Formula  Symmetry  System  Functional  Remark  Result
CaAl2F8  P3, No. 143  -  ML-DFT-r2SCAN  -  mean electron effective mass 0.60 m_e
a-W0.83B0.17  -  -  ML-DFT-r2SCAN  a learned potential made the glass  formation energy 0.24 eV/atom
Zr2Ni  I4/mcm, No. 140  neutral Zr vacancy (V_Zr), Zr-rich conditions  ML-DFT-r2SCAN  -  formation energy 2.82 eV
In0.375Al0.625As0.1875P0.8125/GaAs, strained to InAs0.1875P0.8125 (001)  -  -  ML-HSE06 + SOC  this method failed a lab check  electron barrier from the first layer into the second -0.38 eV